A fitted model's guesses for materials that may not exist (not calculations)

formula, space group, method, DOS(EF) [per eV per atom]
intermetallic Sc2Al2Sn, #15, ML-DFT-r2SCAN, 0.583
radium cobalt phosphide RaCo2P4, #139, ML-DFT-r2SCAN, 0.474
Ta2Ti7NiIr5Au2, #38, ML-DFT-r2SCAN, 0.599
Sc5Al2Sb, I4/mcm, ML-r2SCAN+rVV10, 0.76
intermetallic YPd2Zn3, #191, ML-DFT-r2SCAN, 0.516
ordered W0.5Mo0.5Re, #99, ML-DFT-r2SCAN, 0.75
La2RhIr, P21/m, ML-DFT-r2SCAN, 0.287
SiGe2B3Mo2W, #63, ML-DFT-r2SCAN, 0.240
scandium gold germanide Sc4AuGe8, #25, ML-DFT-r2SCAN, 0.319
tantalum oxide Ta4O, #139, ML-DFT-r2SCAN, 0.576
intermetallic V4MoMn3, #123, ML-DFT-r2SCAN, 0.422
La2RhSnGe, C2/m, ML-DFT-r2SCAN, 0.579
intermetallic Sc6In5Ga, #65, ML-DFT-r2SCAN, 0.550
intermetallic In3Ir4Pd8, #225, ML-DFT-r2SCAN, 0.91
Hf9Mo4Ni, P63/mmc, ML-DFT-r2SCAN, 0.85
Sr3Ag4Sn4, C2/m, ML-DFT-r2SCAN, 0.471
MnAl2, Immm, ML-DFT-r2SCAN, 0.351
Ba2Ru3In2, C2/m, ML-DFT-r2SCAN, 0.559
lanthanum zirconium tantalum nitride La3Zr3TaN8, #166, ML-DFT-r2SCAN, 0.185
platinum nitride Pt3N, #182, ML-DFT-r2SCAN, 0.590
ZnTeS4, #12, ML-r2SCAN+rVV10, 0.0640
ordered Os2Mg0.5Zn2.5, #123, ML-DFT-r2SCAN, 0.569
Sm6Mg3Ti8Al4Ir9, #115, ML-DFT-r2SCAN, 0.77
intermetallic CaAu3Mg4, #123, ML-DFT-r2SCAN, 0.391